Surrogate-model predictions

Crystal & Symmetry & System & Functional & Result \\
\hline
4H-SiC & - & F at an interstitial site next to Y substituting for C & ML-predicted HSE06 & fixed-charge binding energy for Y_C(+1) + F_i(-1) → Y_C–F_i(0) 1.96 eV \\
wurtzite GaN & - & Te_N substitutional defect immediately neighbouring Sn substituting for Ga & surrogate HSE06 & Fermi-level-dependent binding energy at the valence band's top -0.94 eV \\
α-Al2O3 & R-3c & nearest-neighbour configuration of an interstitial N atom and substitutional Br on the O site & ML-HSE06 & neutral complex dissociation energy 4.81 eV \\
zircon, ZrSiO4 & - & complex of Sn substituting for Zr and Cl substituting for O at nearest-neighbour separation & ML-predicted HSE06 & reaction energy gain for Cl_O(+1) + Sn_Zr(-2) → Cl_O–Sn_Zr(-1) 1.36 eV \\
diamond cubic Si & - & Cl interstitial next to an extra, interstitial Cu atom & ML-predicted HSE06 & binding energy of the complex formed via Cl_i(+1) + Cu_i(0) → Cl_i–Cu_i(+1) 0.51 eV \\
beta-Si3N4 & - & nearest-neighbour pair of Ga substituting for Si and substitutional B on the Si site & surrogate HSE06 & binding energy (positive if they attract) (B_Si(0) + Ga_Si(-1) → B_Si–Ga_Si(-1)) 0.31 eV \\
alpha-quartz GeO2 & - & P_O-Fe_i pair & surrogate HSE06 & pair binding energy for a Fermi level at the host's own trapped hole's level -2.25 eV \\
bixbyite In2O3 & - & Hf_In-W_In pair & surrogate HSE06 & Fermi-level-dependent binding energy at the host's own trapped hole's level -0.91 eV \\
polar orthorhombic HfO2 & - & Mg_Hf substitutional defect paired with interstitial Cu at nearest-neighbour distance & ML-predicted HSE06 & binding energy (positive if they attract) (Mg_Hf(0) + Cu_i(+2) → Mg_Hf–Cu_i(+2)) 0.9 eV \\
zinc-blende InP & - & I at a P site paired with Lu replacing an In atom & ML-predicted HSE06 & binding energy with the Fermi level at the conduction band's bottom 0.17 eV \\
hafnon, HfSiO4 & - & Ga_Hf-Ni_Si complex & ML-HSE06 & binding energy (positive if they attract) (Ga_Hf(-1) + Ni_Si(0) → Ga_Hf–Ni_Si(-1)) 0.54 eV \\
anatase TiO2 & I41/amd & complex of S substituting for O and a F_i interstitial & ML-HSE06 & binding energy of the pair in charge state -1 0.24 eV \\
α-quartz SiO2 & P3221 & magnesium at a silicon site paired with an oxygen interstitial & ML-HSE06 & neutral complex dissociation energy 2.5 eV \\
orthorhombic Si2N2O & - & Sn_Si-Li_i pair & estimated HSE06 & complex binding energy for total charge -1 2.56 eV \\
w-AlN & - & Ge at an Al site paired with I replacing a N atom & ML-HSE06 & binding energy for all-neutral constituents 1.92 eV \\
diamond-cubic Ge & - & Zn atom occupying a Ge site beside an In_Ge substitution & estimated HSE06 & fixed-charge binding energy for In_Ge(-1) + Zn_Ge(-2) + 2 h⁺ → In_Ge–Zn_Ge(-1) 0.06 eV \\
tungstenite (WS2) & P63/mmc & Al on W's site next to interstitial H & ML-estimated HSE06 & binding energy at E_F = the conduction band's bottom 1.22 eV \\
zinc-blende ZnS & - & Ag on Zn's site next to interstitial O & surrogate HSE06 & energy lowering upon pairing, Ag_Zn(-1) + O_i(0) → Ag_Zn–O_i(-1) 0.19 eV \\
monoclinic ZrO2 & - & nearest-neighbour configuration of a single Hf atom replacing Zr and Ba at a site normally held by Zr & ML-predicted HSE06 & binding energy (attraction positive) for Ba_Zr(+1) + Hf_Zr(0) → Ba_Zr–Hf_Zr(+1) 0 eV \\
cubic Y2O3 & Ia-3 & Sc on Y's site next to interstitial vanadium (V, which isn't a vacancy) & estimated HSE06 & complex binding energy (Sc$_{\mathrm{Y}}^{0}$ + vanadium$_{\mathrm{i}}^{0}$ ⇌ (Sc$_{\mathrm{Y}}$–vanadium$_{\mathrm{i}}$)$^{0}$, energy released on pairing) 0.36 eV \\
rutile SnO2 & P42/mnm & first-neighbour pair formed by Ta occupying one Sn site and an extra Cl atom between lattice sites & ML-predicted HSE06 & binding energy (positive if they attract) (Ta_Sn(+1) + Cl_i(+1) → Ta_Sn–Cl_i(+2)) -0.12 eV \\
CuAu-type InGaAs2 & - & Mn at a site normally held by Ga adjacent to Be occupying one Ga site, an ordered alloy & surrogate HSE06 & binding energy of the pair in charge state -1 -0.01 eV \\
HfZrO4 & Pc & substitutional Ga on the Hf site adjacent to the O interstitial, an ordered alloy & ML-estimated HSE06 & pair binding energy (Ga_Hf(-1) + O_i(+2) → Ga_Hf–O_i(+1)) 1.15 eV \\
wurtzite BeO & P63mc & single O vacancy and Lu substituting for Be side by side & estimated HSE06 & fixed-charge binding energy for Lu_Be(+1) + v_O(+1) → Lu_Be–v_O(+2) 1.23 eV \\